# Machine-learning estimates for real and hypothetical materials (not calculations)

We ran ML-r2SCAN+rVV10 on MgWO3(TeO3) [R3] and found that its modulus of rigidity (G) is 38 GPa.
When Sc3Pb [I-4] is calculated with ML-r2SCAN, the modulus of rigidity (G) is 35 GPa.
When Ba2Mg3Zn6 [Cmmm] is calculated with ML-PBEsol, the modulus of rigidity (G) is 16 GPa.
We ran ML-r2SCAN on ordered Hf0.25Ti0.75 [P63/mmc] and found that its modulus of rigidity (G) is 52 GPa.
We ran ML-r2SCAN+rVV10 on CaPdIn [P-62m] and found that its modulus of rigidity (G) is 24 GPa.
We ran ML-r2SCAN on Ba4GdSe5 [I4/mmm] and found that its modulus of rigidity (G) is 26 GPa.
We ran ML-PBEsol on YSc2GaN [P4/mmm] and found that its modulus of rigidity (G) is 82 GPa.
We ran ML-r2SCAN on LiMg7(IO4)(SO4)7 [P1] and found that its modulus of rigidity (G) is 33 GPa.
We ran ML-r2SCAN+U on Si4Mo3W3O26 [P1] and found that its modulus of rigidity (G) is 48 GPa.
When Ba2RhAg [P21/m] is calculated with ML-LDA, the modulus of rigidity (G) is 14 GPa.
When famatinite-type In0.25Ga0.75N is calculated with ML-r2SCAN+rVV10, the modulus of rigidity (G) is 94 GPa.
When Hf2TiSiO8 [I-4] is calculated with ML-r2SCAN, the modulus of rigidity (G) is 69 GPa.
We ran ML-r2SCAN+rVV10 on SiPS [P-1] and found that its modulus of rigidity (G) is 16 GPa.
We ran ML-r2SCAN on Zn2CO4 [I-42d] and found that its modulus of rigidity (G) is 31 GPa.
We ran ML-r2SCAN on Ag4Ga3Ti [C2/m] and found that its modulus of rigidity (G) is 30 GPa.
We ran ML-r2SCAN+rVV10 on CaAg6Si2 [P-3m1] and found that its modulus of rigidity (G) is 26 GPa.
When Cs3Al3Fe2SbH13 [P-42m] is calculated with ML-r2SCAN+rVV10, the modulus of rigidity (G) is 16 GPa.
We ran ML-r2SCAN+rVV10 on SrPtGe2 [P2/m] and found that its modulus of rigidity (G) is 38 GPa.
We ran ML-r2SCAN on LiFe2Pd3Al6 [P4mm] and found that its modulus of rigidity (G) is 71 GPa.
When Pr2Y4I6Cl3O3 [C2/m] is calculated with ML-r2SCAN+rVV10, the modulus of rigidity (G) is 16 GPa.
We ran ML-r2SCAN on Sr2Mn3Si3Ni2 [Fddd] and found that its modulus of rigidity (G) is 46 GPa.
We ran ML-r2SCAN+rVV10 on KGe2As3 [Cc] and found that its modulus of rigidity (G) is 18 GPa.
When BiScGe2Se6 [R3] is calculated with ML-r2SCAN+rVV10, the modulus of rigidity (G) is 17 GPa.
We ran ML-r2SCAN+U on Na3TiO4 [Pmn21] and found that its modulus of rigidity (G) is 15 GPa.
When BaAu2GeSe4 [P422] is calculated with ML-r2SCAN, the modulus of rigidity (G) is 11 GPa.
We ran ML-r2SCAN on Sr2PdGa5 [Cmcm] and found that its modulus of rigidity (G) is 34 GPa.
We ran ML-r2SCAN on BaSc4TiNiS9 [P-3m1] and found that its modulus of rigidity (G) is 37 GPa.
We ran ML-r2SCAN on Sc2IrSi2 [C2/m] and found that its modulus of rigidity (G) is 81 GPa.
When AuSc7Fe24O48 [C2] is calculated with ML-r2SCAN, the modulus of rigidity (G) is 70 GPa.
We ran ML-r2SCAN on AlGa2Sb3S8O4 [P21212] and found that its modulus of rigidity (G) is 22 GPa.
When Ge16HF31 [P1] is calculated with ML-r2SCAN, the modulus of rigidity (G) is 8 GPa.
We ran ML-r2SCAN+rVV10 on ordered Sr3As1.5P0.5 [P21/c] and found that its modulus of rigidity (G) is 14 GPa.